1. AgAu5Cu (space group P4/mmm): ML-r²SCAN bulk modulus B_0 138 GPa
2. Ir2PdGe (space group P31m): ML-r²SCAN G 78 GPa
3. NaSO2 (space group P2/c): ML-HSE predicted bandgap 3.6 eV
4. ordered TaCoSn1.5Ge1.5 (space group Cm), Ge–Co antisite pair, charge: 0: ML-r²SCAN energy cost of swapping two nearby atoms 2.0 eV
5. CrCu3Si8P12 (space group P1): ML-r²SCAN bulk modulus B_0 97 GPa
6. NaLaBiSb3O11 (space group P23): ML-r²SCAN bulk modulus B_0 134 GPa
7. Fe2CrB(100) surface (space group Pnma): ML-r²SCAN specific surface energy 2.8 J/m^2
8. amorphous Ni50B37P13: ML-r²SCAN (remark: a learned potential made the glass) mass density (ρ) 6.5 g cm⁻³
9. β-Al0.5In0.25Ga1.25O3/β-AlIn0.25Ga0.75O3 on β-Sc2O3(010): an ML model of a dielectric-dependent hybrid with spin–orbit coupling (remark: this method failed a lab check) conduction band lineup (β-AlIn0.25Ga0.75O3 measured from β-Al0.5In0.25Ga1.25O3) 0.4 eV
10. SiPN3 (space group Pmn21), interstitial N: ML-HSE (remark: further charges may be stable) charge-state transition level (+/0) referenced to the VBM 1.5 eV
11. C7H9Cl4Cr2NO (space group P-1): ML-r2SCAN+rVV10 G 7 GPa
12. K4In2S5 (space group Pmm2): ML-G0W0 with spin-orbit coupling predicted bandgap 3.5 eV
13. Rb16Mo7O29 (space group Pm): ML-HSE predicted bandgap 3.9 eV
14. a-H0.42B0.38C0.14N0.06 (2.484 g/cc): ML-r²SCAN (remark: a learned potential made the glass) DC dielectric constant 9
15. FeB4 on InGaP2(001): ML-r²SCAN interfacial energy 1.7 J/m^2
16. La4Sn2GeSb(0001) surface (space group R-3m): ML-r²SCAN electron work function 3.6 eV
17. Ba3Al4O9 (space group P-1), interstitial N, in the growth that favours it most: ML-r2SCAN with HSE06 band edges (remark: further charges may be stable) formation energy (E_F = E_g/2) 4.3 eV
18. Zr15TaO32 (space group P1), Zr vacancy: ML-DD-RSH-CAM (remark: further charges may be stable) charge-state transition level (0/-) referenced to the VBM 0.9 eV
19. KScSe(CSe3) (space group P-62m): ML-HSE predicted bandgap 1.8 eV
20. Ag5Te4 (space group I4/m), Ag and Te on each other's sites, charge: 0: ML-r²SCAN energy cost of swapping two nearby atoms 1.2 eV
21. SrYNiTe3 (space group C2/m): ML-r²SCAN electron-phonon resistivity at 300 K 110 micro-ohm cm
22. monolayer phosphorene on Rh(100): ML-r2SCAN+rVV10 unrelaxed W_sep 4.8 J/m^2
23. Cs2CaSiO4 (space group Pca21): ML-r²SCAN G 19 GPa
24. Mg3WO6 (space group R-3), substitutional N impurity at the O site, at the chemical potential limit most favorable to the defect: ML-r2SCAN with HSE06 band edges (remark: further charges may be stable) formation energy (E_F = E_g/2) 2.3 eV